Estimated by a model fitted to DFT

Compound, Theory, Remark, Work of separation W_sep [J/m2]
lead(100) [Fm3̄m] on a cesium zirconium chloride (100) [Fm3̄m] substrate, estimated r2SCAN+rVV10, this method failed a lab check: work of separation, 0.18
SrMg₂As₂(0001) [P3̄m1] on a cesium hexachloroplumbate(IV) (111) [Fm3̄m] substrate, estimated r2SCAN+rVV10, -, 1.12